Note: every value here is a machine-learned estimate of the named method's result; none was calculated or measured. Some random noise has been added.

The table lists the surrogate r2SCAN segregation energy (best interface site versus semiconductor bulk, negative values favour pile-up) for the TiGe2/Si(111) heterointerface hosting Fe at an interstitial site (remark: an idealized interface) as about -1.89 eV.
Q: What is the surrogate r2SCAN interface segregation energy (lowest-energy interface site minus semiconductor bulk site) for S on a host lattice site sitting between the Yb3Ge5 film and the Ge(111) surface (remark: an idealized interface)? A: -1.9 eV.
In the surrogate r2SCAN description of an interface between VN and Si(001) containing substitutional In on the Si site (remark: an idealized interface), the best-site segregation energy is -0.75 eV.
The surrogate r2SCAN value of the segregation energy per dopant atom for one As atom in place of a host Si atom at an interface site in the Hf/SiGe(001) stack (remark: an idealized interface) is -1.1 eV.
The surrogate r2SCAN data give the solute segregation energy (energy with the dopant at its preferred interface site less that with it in the semiconductor) for the B_i defect placed at the RuZn3-on-Si(001) interface (remark: an idealized interface) as -3.43 eV.
Surrogate r2SCAN puts the segregation energy (negative when the best interface site is more stable than a site inside the semiconductor) for the B_Si substitutional defect at the interface between Mo3Si and Si(110) (remark: an idealized interface) at -1.0 eV.
System: the Yb/Si(110) heterointerface hosting one B atom in an interstitial position (remark: an idealized interface); functional: surrogate r2SCAN; solute segregation energy (energy with the dopant at its preferred interface site less that with it in the semiconductor): -3.2 eV.
According to surrogate r2SCAN, the best-site segregation energy for the PdSn3/Si(110) heterointerface hosting Au at an interstitial site (remark: an idealized interface) equals -2.7 eV.
In the surrogate r2SCAN description of substitutional B on the Ge site at an interface site in the YC2/Ge(111) stack (remark: an idealized interface), the segregation energy (energy change on moving the dopant from inside the semiconductor to its most stable interface site) is 0.0 eV.
Going by surrogate r2SCAN, the dopant segregation energy (positive if the dopant prefers the semiconductor interior to every interface site) for substitutional S on the Si site placed at the Pd2Ga-on-Si(110) interface (remark: an idealized interface) should be -1.45 eV.
Going by surrogate r2SCAN, the interfacial segregation energy (energy at the preferred interface site, taking the semiconductor interior as zero) for one Fe atom in an interstitial position at the plane of contact between SiO2 and Si(001) (remark: an idealized interface; a learned potential made the glass) should be -0.8 eV.
Note that the surrogate r2SCAN bulk-to-interface segregation energy for one H atom in an interstitial position in the interfacial region of TaCr2/Si(111) (remark: an idealized interface) is -1.38 eV.
